Machine-learning estimates, not calculations

estimated HSE06 predicts that a single C atom replacing O as a nearest neighbour of Cl substituting for O in rhombohedral LaAlO3 (remark: shallow levels aren't counted) has a (+3/+1) level measured from the valence band maximum of 2.5 eV.